ML estimates for real and hypothetical materials (not calculations):

Compound & Functional & Remark & Result \\
\hline
junction between β-Al$_{0.5}$In$_{0.25}$Ga$_{1.25}$O$_3$ and β-Al$_{1.25}$In$_{0.5}$Ga$_{0.25}$O$_3$ grown on β-Al$_{0.5}$Ga$_{1.5}$O$_3$(010) & an ML model of a dielectric-dependent hybrid + SOC & this method failed a lab check & electron barrier from the first layer into the second layer 0.14 eV \\
a-SiO$_2$/a-HfO$_2$ interface with Te–Lu oxide interlayer (cation ratio 75:25) & ML-r2SCAN & a learned potential made the glass; this method failed a lab check; the HfO2 is largely crystalline & threshold voltage shift -0.676 V \\